the amorphous Al2O3/CoOs interface was studied in ML-r²SCAN (remark: a learned potential made the glass), where its W_sep (unrelaxed) equals 1.7 J m-2.

the amorphous HfO2/largely disordered AuRu interface was studied in ML-r²SCAN (remark: a learned potential made the glass), where its W_sep (unrelaxed) equals 1.1 J m-2.

Within ML-r²SCAN, the amorphous ZrO2/MgW interface (remark: a learned potential made the glass) is found to have a W_sep (unrelaxed) of 2.1 J m-2.

Within ML-r²SCAN, La3Ni on amorphous HfO2 with 2 O/nm² between them (remark: a learned potential made the glass) is found to have a W_sep (unrelaxed) of 3.5 J m-2.